1. SrSnO3/SrTiO3 interface, strained to PrScO3 (001): an ML model of a dielectric-dependent hybrid+SOC (remark: this method failed a lab check) conduction-band offset (SrTiO3 minus SrSnO3) 0.0 eV
2. film of orthorhombic TaB(001) on monoclinic Cu2SiSe3(010): ML-r²SCAN+rVV10 with HSE06 band edges (remark: this method failed a lab check) n-type SBH 0.7 eV
3. ScTaO4 (No. 30), Cr atom occupying a Sc lattice site, optimal growth conditions for forming the defect: ML-r²SCAN with HSE06 band edges (remark: further charges may be stable) energy of defect formation with the Fermi level at the gap centre 0.0 eV
4. KZnSb4 (No. 62): ML-r²SCAN+rVV10 compression modulus 27 GPa
5. melt-quenched amorphous La0.28Hf0.26Zr0.24Al0.22O1.75: ML-r2SCAN (remark: a learned potential made the glass) static k value 20
6. Os(0001) on YVO4(100) (zircon structure): ML-r²SCAN+rVV10 with HSE06 band edges n-type SBH 0.6 eV
7. Rh(111) in contact with orthorhombic perovskite-type CaZrO3(001): ML-r²SCAN+rVV10 with HSE06 band edges n-type SBH 2.3 eV
8. HfZr2TiO8 (No. 2): ML-r2SCAN compression modulus 203 GPa
9. TaV3Si (No. 1): ML-r2SCAN predicted bandgap 0.0 eV
10. film of cubic Ag(111) on hexagonal CrSi2(10-10): ML-r²SCAN+rVV10 with HSE06 band edges (remark: this method failed a lab check) n-type SBH 1.1 eV
11. Fr4K8Np3USe24 (P63mc): ML-HSE06 predicted bandgap 1.2 eV
12. Ga3Cu6Ni9Rh2 (No. 36), neutral Rh vacancy, Rh-rich: ML-r2SCAN E_form 1.0 eV
13. ZrS3 monolayer on a Ni(100) electrode: ML-r²SCAN+rVV10 unrelaxed separation energy per unit area 3.8 J/m²
14. GaFe2Pd (No. 99): ML-r2SCAN predicted bandgap 0.0 eV
15. BaLuCuSe3 (No. 62), Ba vacancy, optimal growth conditions for forming the defect: ML-r²SCAN with HSE06 band edges (remark: further charges may be stable) energy of defect formation with the Fermi level at the gap centre 0.0 eV
16. Sc3Ga2Cu3Sn3Se6S6 (Cmcm), Sb on Sn's site: ML-DD-RSH-CAM (remark: further charges may be stable) trap level Et − Ev (+/0) 1.3 eV